Predictions of a model fitted to DFT.

## NaF(100) [Fm3̄m]/Pr₂O₃(110) [Ia3̄] stack
ML-r2SCAN+rVV10 results
interface dipole: -0.10 eV